Formula	Space group	Method	Result
Ca2Np2O7	P21/m	ML-r2SCAN shifted to the HSE06 gap	direct absorption onset at α = 1 μm⁻¹ 2.8 eV
orthorhombic GaTlF6 (gallium thallium fluoride)	#28	ML-r2SCAN+U	average speed of sound 2.5 km s⁻¹